# Learned estimates of DFT results for known or invented materials

HfGe2(010) (Cmcm) on top of Sr2Si(001) (Pnma) by ML-r2SCAN+rVV10 with HSE06 band edges (remark: this method failed a lab check) → electron barrier height 0.46 eV
Ir3Si(001) (I4/mcm) on top of InGaP2(100) (P-4m2) [zincblende (110)] by ML-r2SCAN+rVV10 with HSE06 band edges (remark: this method failed a lab check) → electron barrier height 0.75 eV
NbPd3(112) (I4/mmm) on top of Ar(100) (Fm-3m) by ML-r2SCAN+rVV10 with HSE06 band edges (remark: this method failed a lab check) → electron barrier height 3.74 eV
TaNi3(001) (Pmmn) on top of MgO(100) (Fm-3m) by ML-r2SCAN+rVV10 with HSE06 band edges (remark: this method failed a lab check) → electron barrier height 3.07 eV
NbAu2(11-20) (P6/mmm) on top of ZrGeTe4(010) (Cmc21) by ML-r2SCAN+rVV10 with HSE06 band edges (remark: this method failed a lab check) → electron barrier height 0.37 eV
R-3m HgIn(10-14) on P4/nmm BaHfN2(001), fit 2 by ML-r2SCAN+rVV10 with HSE06 band edges (remark: this method failed a lab check) → electron barrier height 1.06 eV
TaTe2(20-1) (C2/m) on top of TiS2(0001) (P-3m1) by ML-r2SCAN+rVV10 with HSE06 band edges (remark: this method failed a lab check) → electron barrier height 0.25 eV
Fm-3m Au(100) on Cmcm CaPtO3(011) by ML-r2SCAN+rVV10 with HSE06 band edges (remark: this method failed a lab check) → electron barrier height 1.84 eV
I4/mmm ZrAl3(001) on P42/mnm SnO2(100), fit 3 by ML-r2SCAN+rVV10 with HSE06 band edges (remark: this method failed a lab check) → electron barrier height -0.57 eV
La2BiO2(101) (I4/mmm) on top of Ge(111) (Fd-3m) by ML-r2SCAN+rVV10 with HSE06 band edges (remark: this method failed a lab check) → electron barrier height 0.69 eV
Re(0001) (P63/mmc) on top of Y2SiO5(11-1) (C2/c) by ML-r2SCAN+rVV10 with HSE06 band edges (remark: this method failed a lab check) → electron barrier height 2.39 eV
Pt2Si(101) (I4/mmm) on top of CdP2(010) (Pna21) by ML-r2SCAN+rVV10 with HSE06 band edges (remark: this method failed a lab check) → electron barrier height 1.39 eV
In(110) (I4/mmm) on top of MnTe(11-20) (P63/mmc) by ML-r2SCAN+rVV10 with HSE06 band edges (remark: this method failed a lab check) → electron barrier height 0.68 eV
Fm-3m TiN(100) on I-42d AgGaTe2(110) by ML-r2SCAN+rVV10 with HSE06 band edges (remark: this method failed a lab check) → electron barrier height 0.64 eV
ZrAl3(101) (I4/mmm) on top of ScPdSb(110) (F-43m) by ML-r2SCAN+rVV10 with HSE06 band edges (remark: this method failed a lab check) → electron barrier height 0.40 eV
Au(111) (Fm-3m) on top of Ge4As2Te7(0001) (R-3m) by ML-r2SCAN+rVV10 with HSE06 band edges (remark: this method failed a lab check) → electron barrier height 0.12 eV
Rh2P(100) (Fm-3m) on top of BeO(10-10) (P63mc) by ML-r2SCAN+rVV10 with HSE06 band edges (remark: this method failed a lab check) → electron barrier height 5.19 eV
NbAs2(20-1) (C2/m) on top of AlP(110) (F-43m) by ML-r2SCAN+rVV10 with HSE06 band edges (remark: this method failed a lab check) → electron barrier height 0.69 eV
ScPt(110) (Pm-3m) on top of HfO2(110) (Pca21) by ML-r2SCAN+rVV10 with HSE06 band edges (remark: this method failed a lab check) → electron barrier height 1.74 eV
Fe3Si(111) (Fm-3m) on top of Mg2Sn(111) (Fm-3m) by ML-r2SCAN+rVV10 with HSE06 band edges (remark: this method failed a lab check) → electron barrier height -0.04 eV
Pm-3m LuMg(110) on R-3m KLaO2(10-14) by ML-r2SCAN+rVV10 with HSE06 band edges (remark: this method failed a lab check) → electron barrier height 0.78 eV
Pm-3m Ti3AlN(111) on P42/mnm ZnF2(100) by ML-r2SCAN+rVV10 with HSE06 band edges (remark: this method failed a lab check) → electron barrier height 0.99 eV
Al(111) (Fm-3m) on top of GeO2(10-11) (P3121) by ML-r2SCAN+rVV10 with HSE06 band edges (remark: this method failed a lab check) → electron barrier height 0.43 eV
Pm-3m SrHg(110) on C2/c CaAl4O7(100) by ML-r2SCAN+rVV10 with HSE06 band edges (remark: this method failed a lab check) → electron barrier height 0.69 eV
In(101) (I4/mmm) on top of KH(100) (Fm-3m) by ML-r2SCAN+rVV10 with HSE06 band edges (remark: this method failed a lab check) → electron barrier height 1.66 eV
R-3m Y2C(10-14) on P42/mcm AgTaF6(001) by ML-r2SCAN+rVV10 with HSE06 band edges (remark: this method failed a lab check) → electron barrier height 0.71 eV
P-3m1 Ti2O(01-11) on P63mc AlN(0001)B, fit 2 by ML-r2SCAN+rVV10 with HSE06 band edges (remark: this method failed a lab check) → electron barrier height 1.54 eV
P4/mmm MnAl(101) on Pnma SrCaGe(001) by ML-r2SCAN+rVV10 with HSE06 band edges (remark: this method failed a lab check) → electron barrier height 0.54 eV
NbAs(001) (I41md) on top of TlAlF4(001) (P4/mmm) by ML-r2SCAN+rVV10 with HSE06 band edges (remark: this method failed a lab check) → electron barrier height 1.20 eV
AuSn(10-10) (P63/mmc) on top of AgInTe2(110) (I-42d) by ML-r2SCAN+rVV10 with HSE06 band edges (remark: this method failed a lab check) → electron barrier height 0.24 eV
Zr(0001) (P63/mmc) on top of AlInAs2(100) (P-4m2) [zincblende (110)] by ML-r2SCAN+rVV10 with HSE06 band edges (remark: this method failed a lab check) → electron barrier height 0.43 eV
Pd(100) (Fm-3m) on top of HfO2(010) (Pbca) by ML-r2SCAN+rVV10 with HSE06 band edges (remark: this method failed a lab check) → electron barrier height 2.39 eV